Surrogate-model predictions

Within estimated r2SCAN+rVV10, tetragonal BaNb4O6(100)/orthorhombic silicon diselenide (110) (remark: this method failed a lab check: work of separation) is found to have a work of separation of 0.48 J/m².
Within estimated r2SCAN+rVV10, CsCl-type TiTc(111)/rhombohedral yttrium oxyfluoride (0001) (remark: this method failed a lab check: work of separation) is found to have a work of separation of 0.74 J/m².
Within estimated r2SCAN+rVV10, hexagonal vanadium aluminum carbide (0001)/CaF2-type nickel disilicide (111) is found to have a work of separation of 4.09 J/m².
Fd-3m ScNi2(111) on R-3 BiI3(0001) was studied in estimated r2SCAN+rVV10 (remark: this method failed a lab check: work of separation), where its work of separation equals 1.39 J/m².